This document contains no calculations or measurements, only machine-learned estimates of what each named method would give. Some random noise has been added.

Our estimated HSE06 estimate of the neutral-pair binding energy (positive when the pair is more stable than its separate neutral parts) for the 1NN complex of substitutional vanadium on the Zn site with the Cu interstitial in wurtzite ZnO is 0.6 eV.
Modelling a pair of adjacent defects in wurtzite AlN comprising a single Li interstitial and one Sb atom in place of a host N atom with estimated HSE06, one finds that the neutral-pair binding energy is 0.4 eV.
For a complex of a single P atom replacing O and Al occupying one Hf site at nearest-neighbour separation in monoclinic HfO2, the pair binding energy (neutral charge states, negative if unbound) expected from estimated HSE06 is 3.1 eV.
The estimated HSE06 prediction for the pairwise binding energy of one Te atom in place of a host O atom immediately neighbouring Br substituting for O in rutile TiO2 (remark: all defects neutral) is -0.03 eV.
